These calculated values have been blurred a little, so none is exact

{"formula": "hexagonal GaN", "case": "Si on Ga's site next to Sn on Ga's site", "xc": "approximate HSE06", "energy gain upon Si_Ga(+1) + Sn_Ga(+1) → Si_Ga–Sn_Ga(+2) [eV]": -0.25}
{"formula": "HfZrO4", "sg": "Pc", "case": "Si occupying one Hf site and one C atom in place of a host O atom side by side, an ordered alloy", "xc": "approximate HSE06", "thermodynamic charge transition level (+1/-2) from the valence band [eV]": 3.65}
{"formula": "hexagonal La2O3", "case": "-1 state of As on interstitial sites", "xc": "approximate r2SCAN", "remark": "The lowest form's or the saddle's largest moves, in the smaller cell and then in HSE06, add up to over 0.8 Å, so HSE06's value is less sure", "migration barrier (within the (0 0 1) plane) [eV]": 0.05}
{"formula": "α-quartz SiO2", "sg": "P3221", "case": "C on Si's site next to interstitial Cu", "xc": "approximate HSE06", "remark": "C_Si–Cu_i can rearrange into a lower defect", "position of the +2/+1 level above the VBM [eV]": 1.81}
{"formula": "ZnSe", "sg": "F-43m", "case": "Al atom at an interstitial site carrying total charge +3, zinc-blende", "xc": "approximate HSE06", "remark": "In r2SCAN a form with the displaced host atom further from the guest, or the host further rearranged, lies up to 0.2 eV below the lowest compact form", "energy barrier for diffusion (excluding formation) (in all three dimensions) [eV]": 1.82}
{"formula": "4H-SiC", "sg": "P63mc", "case": "C on Si's site next to interstitial F", "xc": "approximate HSE06", "remark": "the host may rearrange around C_Si–F_i(+1); C_Si–F_i can rearrange into a lower defect", "binding energy (positive if they attract) (Fermi level at mid-gap) [eV]": -0.15}
{"formula": "beta-Ga2O3", "sg": "C2/m", "case": "Be on Ga's site next to Si on Ga's site", "xc": "approximate HSE06", "+1/0 level relative to the VBM [eV]": 0.52}
{"formula": "HfO2", "sg": "Pca21", "case": "scandium at a hafnium site beside aluminum substituting for hafnium", "xc": "approximate HSE06", "remark": "the host may rearrange around Al_Hf–Sc_Hf(0)", "binding energy (positive if they attract) (between neutral defects) [eV]": 1.42}
{"formula": "CuAu-I ordered InGaAs2", "sg": "P-4m2", "case": "Sn on In's site next to interstitial H, an ordered alloy", "xc": "approximate HSE06", "pair binding energy at total charge +2 [eV]": 0.09}
{"formula": "diamond cubic Si", "sg": "Fd-3m", "case": "Ag on the Si site next to interstitial H", "xc": "approximate HSE06", "association energy for Ag_Si(0) + H_i(-1) → Ag_Si–H_i(-1) [eV]": 1.55}
{"formula": "α-Al2O3", "case": "first-neighbour pair formed by Mg at a site normally held by Al and the Hf-on-Al substitution", "xc": "approximate HSE06", "complex binding energy for total charge -1 [eV]": -0.11}
{"formula": "zinc-blende InP", "case": "1NN complex of substitutional C on the P site with the C_P substitutional defect", "xc": "approximate HSE06", "binding energy evaluated at the valence band's top [eV]": 2.52}
{"formula": "rutile GeO2", "case": "complex of N at an O site and a H_i interstitial", "xc": "approximate HSE06", "remark": "N_O–H_i(+4) may not be converged", "+4/+1 thermodynamic level (from VBM) [eV]": 0.46}
{"formula": "hafnon, HfSiO4", "case": "Si on Hf's site next to Si on Hf's site", "xc": "approximate HSE06", "transition level for +2/+1 relative to the VBM [eV]": 1.01}
{"formula": "cubic CdTe", "case": "As at a site normally held by Te immediately neighbouring one Cl atom in place of a host Te atom", "xc": "approximate HSE06", "pair binding energy at total charge 0 [eV]": 0.35}
{"formula": "anatase TiO2", "sg": "I41/amd", "case": "Mg on Ti's site", "xc": "approximate HSE06", "remark": "the host may rearrange around Mg_Ti(+1)", "+1/0 level, VBM-referenced [eV]": 0.67}
{"formula": "monoclinic ZrO2", "case": "vacancy on the Zr sublattice and Cl at a site normally held by O side by side", "xc": "approximate HSE06", "remark": "Cl_O–v_Zr(0) can rearrange into a lower defect; the host may rearrange around Cl_O–v_Zr(0); Cl_O–v_Zr can rearrange into a lower defect; the host may rearrange around v_Zr(0); v_Zr can rearrange into a lower defect", "binding energy in the neutral charge state [eV]": 5.61}
{"formula": "rutile SnO2", "case": "complex of F replacing an O atom and a missing Sn atom", "xc": "approximate HSE06", "remark": "the host may rearrange around F_O–v_Sn(+1); F_O–v_Sn can rearrange into a lower defect; v_Sn(0) can rearrange into a lower defect; the host may rearrange around v_Sn(0); v_Sn can rearrange into a lower defect", "equilibrium binding energy at mid-gap [eV]": 1.71}
{"formula": "ZrSiO4", "sg": "I41/amd", "case": "vacancy on the Zr sublattice adjacent to substitutional F on the O site", "xc": "approximate HSE06", "remark": "the host may rearrange around F_O–v_Zr(+1); the host may rearrange around v_Zr(0)", "binding energy (positive if they attract) (F_O(+1) + v_Zr(0) → F_O–v_Zr(+1)) [eV]": 1.65}
{"formula": "bulk 2H-MoS2", "case": "Cl on interstitial sites [+1]", "xc": "approximate r2SCAN", "hopping barrier for long-range diffusion (within the (0 0 1) plane) [eV]": 0.09}
{"formula": "InGaZnO4", "sg": "P2/m", "case": "F on the O site next to a Li_Zn substitution, an ordered alloy", "xc": "approximate HSE06", "binding energy when E_F lies at the valence band's top [eV]": 0.45}
{"formula": "zinc-blende AlAs", "sg": "F-43m", "case": "Be on Al's site next to a vacancy of Al", "xc": "approximate HSE06", "remark": "Be_Al–v_Al can rearrange into a lower defect", "transition level above valence band (-2/-3) [eV]": 1.91}
{"formula": "tetragonal SrTiO3", "case": "Be interstitial carrying total charge +2", "xc": "approximate r2SCAN", "long-range migration barrier (in all three dimensions) [eV]": 1.6}
{"formula": "fluorite CaF2", "case": "calcium vacancy", "xc": "approximate HSE06", "remark": "the host may rearrange around v_Ca(0)", "ε(0/-1) above the valence band maximum [eV]": 1.5}
{"formula": "bixbyite In2O3", "case": "In vacancy adjacent to a single Si atom replacing In", "xc": "approximate HSE06", "remark": "the host may rearrange around Si_In–v_In(+2); the host may rearrange around Si_In–v_In(+1)", "transition level above valence band (+2/+1) [eV]": 0.78}
{"formula": "wurtzite ZnO", "sg": "P63mc", "case": "nitrogen at an oxygen site paired with a missing oxygen atom", "xc": "approximate HSE06", "reaction energy gain for N_O(-1) + v_O(0) → N_O–v_O(-1) [eV]": -0.29}
{"formula": "2H-AlN", "case": "Y at an Al site beside substitutional O on the N sublattice", "xc": "approximate HSE06", "binding energy associated with O_N(-1) + Y_Al(0) → O_N–Y_Al(-1) [eV]": 0.4}
{"formula": "bixbyite Y2O3", "case": "complex of substitutional Al on the Y sublattice and the O vacancy", "xc": "approximate HSE06", "0/-1 thermodynamic level (from VBM) [eV]": 5.23}